Rough figures, taken from calculations and perturbed at random.

The value we adopt for the approximate r²SCAN top of the highest hop in which the guest moves of C-vacancy-assisted migration of C-site B in rock-salt TiC (Fm-3m, cubic) is about 2.12 eV.
The entry for the In-H pair (In<sub>Sn</sub>–H<sub>i</sub>) in rutile SnO<sub>2</sub> (P4<sub>2</sub>/mnm, tetragonal) records the approximate HSE06 binding energy (positive if they attract) (between neutral defects) as about 3.01 eV.
The unrelaxed work of separation for a crystalline Ir/HfSiO<sub>4</sub> stack, with 4.5 O/nm² at the interface (remark: a learned potential made the glass), according to approximate r²SCAN, is about 0.6 J/m².
Our approximate HSE06 estimate of the migration barrier (in all three dimensions) for Sc migration by the vacancy mechanism in BAs (F-43m, zinc-blende, on B's site, paired with a vacancy of B, charge -3) is about 4.1 eV.
For the binding energy (positive if they attract) (between neutral defects) of the Ta-Zr pair (Ta<sub>Hf</sub>–Zr<sub>Hf</sub>) in monoclinic HfO<sub>2</sub>, approximate HSE06 yields 0.40 eV.
For the free energy of segregation to grain boundaries of Cl-doped Rh at 650 K, approximate r²SCAN yields about -1.6 eV.
The approximate HSE06 functional places the metastable transition level below conduction band (-3/-4) for the C-O pair (C<sub>Al</sub>–O<sub>i</sub>) in alpha-Al<sub>2</sub>O<sub>3</sub> at 0.8 eV.
Note that the approximate HSE06 + spin-orbit coupling hole barrier from the first layer into the second for the junction between Al<sub>0.5625</sub>Ga<sub>0.4375</sub>As and AlAs grown on AlAs<sub>0.8125</sub>P<sub>0.1875</sub>(001) is 0.2 eV.
Turning to the Hf-Hf pair (Hf<sub>Al</sub>–Hf<sub>Al</sub>) in wurtzite AlN (P6<sub>3</sub>mc, hexagonal), the approximate PBE0 transition level above valence band (0/-1) amounts to about 5.7 eV.
Approximate r²SCAN binding energy (positive if they attract) (v_O(+2) + v_Zr(0) → v_O–v_Zr(+2)) for the vacancy-vacancy pair (V<sub>O</sub>–V<sub>Zr</sub>) in ordered Hf<sub>0.5</sub>Zr<sub>0.5</sub>O<sub>2</sub> (Pc, monoclinic, long-range-ordered alloy) (remark: the host may rearrange around v_O–v_Zr(+2); a lower state of v_O–v_Zr(+2) may be missing; v_Zr(0) can rearrange into a lower defect; the host may rearrange around v_Zr(0); v_Zr can rearrange into a lower defect): 1.10 eV.
Entry for Ag migration by the vacancy mechanism in Ti (P63/mmc, hcp, on Ti's site, paired with a vacancy of Ti): approximate r²SCAN vacancy formation energy = about 2.16 eV.
The approximate HSE06 number for the binding energy (positive if they attract) (between neutral defects) of the C-Y pair (C<sub>Al</sub>–Y<sub>Al</sub>) in sapphire (Al<sub>2</sub>O<sub>3</sub>) is about 0.42 eV.
As for diffusion of interstitial Br in β-Ga<sub>2</sub>O<sub>3</sub> (C2/m, monoclinic, q = -1) (remark: In r2SCAN a form with the displaced host atom further from the guest, or the host further rearranged, lies up to 0.2 eV below the lowest compact form), the upper bound on the migration barrier (in all three dimensions) with approximate r²SCAN comes out at 3.10 eV.
Result for the Sb-F pair (Sb<sub>Si</sub>–F<sub>i</sub>) in diamond cubic Si (Fd-3m, cubic), approximate HSE06 level, transition level above valence band (+2/0): 0.0 eV.
The shift of the electron barrier that approximate r2SCAN (Ansatz, unrelaxed) assigns to sample 4 of the Si<sub>0.5</sub>Ge<sub>0.5</sub>/amorphous Ni<sub>0.50</sub>(Si,Ge)0.50 junction with Si replaced by P at site 4 of plane 2 (neighbour shell of 1 Ni, 2 Ge and 2 Si) is about -0.2 eV.
Here the hole barrier from the lower sheet into the upper for the 2D heterostructure PtTe<sub>2</sub>/Mo<sub>0.75</sub>W<sub>0.25</sub>S<sub>2</sub> (remark: this method failed a lab check: barrier for holes) is given by approximate r2SCAN+rVV10 with HSE06 band edges as -1.4 eV.
In this work, the migration barrier (within the (0 0 1) plane) for diffusion of interstitial La in bulk 2H-MoS<sub>2</sub> (P6<sub>3</sub>/mmc, hexagonal, q = +3) (remark: r2SCAN's barrier changed by -0.38 eV from the smaller supercell to the larger, so it may not be converged in the cell's size) at the approximate HSE06 level is 1.76 eV.
With exchange and correlation described by approximate HSE06, the binding energy (positive if they attract) (Fermi level at the valence band's top) for the Si-H pair (Si<sub>Zn</sub>–H<sub>i</sub>) in wurtzite ZnO is -0.60 eV.
